# Neural-network predictions for real and hypothetical materials (not first-principles results)

Calculations on monoclinic Bi3La6ScSe2 (space group C2/m, no. 12) with ML-r2SCAN+rVV10 yield a resistivity–mean free path product along the worst axis of 44.5 ×10⁻¹⁶ Ω m².
Calculations on orthorhombic La4SbSe2 (space group Cmcm, no. 63) with ML-DFT (r2SCAN) yield a resistivity–mean free path product along the worst axis of 58 ×10⁻¹⁶ Ω m².
Calculations on hexagonal Nb3Pd2RhZn3 (space group P-62m, no. 189) with ML-DFT (r2SCAN) yield a resistivity–mean free path product along the worst axis of 24.3 ×10⁻¹⁶ Ω m².
Calculations on Sr2GeP2Pd10Pt (space group C2/m) with ML-DFT (r2SCAN) yield a resistivity–mean free path product along the worst axis of 34.1 ×10⁻¹⁶ Ω m².
Calculations on Sc2BSi (space group P21/m) with ML-DFT (r2SCAN) yield a resistivity–mean free path product along the worst axis of 42.3 ×10⁻¹⁶ Ω m².
With ML-DFT (r2SCAN), we obtain for LaZr3Al8 (space group R3m) a resistivity–mean free path product along the worst axis of 40.1 ×10⁻¹⁶ Ω m².
Calculations on monoclinic Mn2VZn8 (space group C2/m, no. 12) with ML-DFT (r2SCAN) yield a resistivity–mean free path product along the worst axis of 35.3 ×10⁻¹⁶ Ω m².
With ML-DFT (r2SCAN), we obtain for tetragonal AgAu3Ga4Zr2 (space group P-4m2, no. 115) a resistivity–mean free path product along the worst axis of 22.8 ×10⁻¹⁶ Ω m².
Calculations on orthorhombic CoSiV (space group Cmmm, no. 65) with ML-DFT (r2SCAN) yield a resistivity–mean free path product along the worst axis of 33.9 ×10⁻¹⁶ Ω m².
With ML-DFT (r2SCAN), we obtain for orthorhombic Bi2GaYb (space group Cmcm, no. 63) a resistivity–mean free path product along the worst axis of 57 ×10⁻¹⁶ Ω m².
With ML-DFT (r2SCAN), we obtain for tetragonal BPdRh2Y (space group P4/mmm, no. 123) a resistivity–mean free path product along the worst axis of 112 ×10⁻¹⁶ Ω m².
With ML-DFT (r2SCAN), we obtain for Sr2Zn3Pd2 (space group C2/m) a resistivity–mean free path product along the worst axis of 23.1 ×10⁻¹⁶ Ω m².